Surrogate-model predictions

Within ML-predicted HSE, the sodium-arsenic pair (Na<sub>Al</sub>–As<sub>O</sub>) in alpha-Al<sub>2</sub>O<sub>3</sub> (remark: shallow levels aren't counted) is found to have a transition level above valence band (-1/-2) of 3.85 eV.
The indium-carbon pair (In<sub>Si</sub>–C<sub>Si</sub>) in β-Si<sub>3</sub>N<sub>4</sub> was studied in surrogate HSE (remark: shallow levels aren't counted), where its transition level above valence band (-1/-3) equals 4.66 eV.
Within ML-HSE, the hydrogen-barium pair (H<sub>i</sub>–Ba<sub>Si</sub>) in alpha-quartz SiO<sub>2</sub> in P3<sub>2</sub>21 (remark: shallow levels aren't counted) is found to have a transition level above valence band (0/-1) of 2.31 eV.
Within ML-estimated HSE, the vacancy-sodium pair (Va<sub>Ga</sub>–Na<sub>Ga</sub>) in ZnGaInO<sub>4</sub> in P2/m (alloy with ordered site occupancy) (remark: shallow levels aren't counted) is found to have a transition level above valence band (-4/-5) of 2.6 eV.
Within ML-estimated HSE, the manganese-nitrogen pair (Mn<sub>i</sub>–N<sub>Al</sub>) in AlN (remark: shallow levels aren't counted) is found to have a transition level above valence band (0/-1) of 3.54 eV.
The manganese-carbon pair (Mn<sub>i</sub>–C<sub>Hf</sub>) in HfO<sub>2</sub> in Pca2<sub>1</sub> was studied in estimated HSE (remark: shallow levels aren't counted), where its transition level above valence band (-6/-7) equals 6.01 eV.
Within ML-HSE, Ba on C's site next to interstitial N in 4H-SiC in P63mc (remark: shallow levels aren't counted) is found to have a transition level above valence band (+2/+1) of 0.55 eV.
Within surrogate HSE, Mn on Hf's site next to interstitial F in HfZrO4 in Pc (an ordered alloy) (remark: shallow levels aren't counted) is found to have a transition level above valence band (+2/+1) of 0.53 eV.
The fluorine-selenium pair (F<sub>i</sub>–Se<sub>Si</sub>) in Si was studied in ML-predicted HSE (remark: shallow levels aren't counted), where its transition level above valence band (+1/0) equals 1.11 eV.
Within surrogate HSE, the niobium-lanthanum pair (Nb<sub>Mo</sub>–La<sub>Mo</sub>) in molybdenite (MoS<sub>2</sub>) in P6<sub>3</sub>/mmc (remark: shallow levels aren't counted) is found to have a transition level above valence band (0/-1) of 0.44 eV.
The phosphorus-beryllium pair (P<sub>Zr</sub>–Be<sub>Zr</sub>) in monoclinic ZrO<sub>2</sub> was studied in ML-estimated HSE (remark: shallow levels aren't counted), where its transition level above valence band (+1/-1) equals 1.4 eV.